crystal & symmetry & case & functional & remark & result \\
\hline
Sc₂Ti₂VInS₅ (114) surface & No. 82 & - & ML-DFT-r2SCAN & - & work function φ 3.7 eV \\
Bi(0001) on Ta2C(01−11) (anti-CdI2 structure) & - & - & ML-r2SCAN+rVV10 & this method failed a lab check & work of separation (WoS) 1.3 J m⁻² \\
junction between In₀.₇₅Al₀.₁₂₅Ga₀.₁₂₅As and GaAsSb (68.75% Sb), (110) orientation, at the in-plane lattice constant of GaAs & - & - & ML-HSE06 + SOC & this method failed a lab check & CBM of GaAs₀.₃₁₂₅Sb₀.₆₈₇₅ relative to In₀.₇₅Al₀.₁₂₅Ga₀.₁₂₅As 0.4 eV \\
melt-quenched amorphous Al₀.₅₇Si₀.₃₉Hf₀.₀₄Ox & - & - & ML-r2SCAN+rVV10 & a learned potential made the glass & density ρ 3.0 g cm⁻³ \\
Ca₂In in contact with InP (110) & - & - & ML-DFT-r2SCAN & - & interfacial energy per unit area (γ_int) -1.0 J m⁻² \\
Ni₂NbO₅ & No. 2 & - & ML-DFT-HSE06 & - & estimated bandgap 2.0 eV \\
Fe-langasite Ba₃Fe₃NbSi₂O₁₄ & - & at T = 300 K & ML-r2SCAN+U & - & isotopically pure κph 2.1 W/m-K \\
CoPt₉Zn₂ & No. 123 & - & ML-DFT-r2SCAN & - & estimated bandgap 0.0 eV \\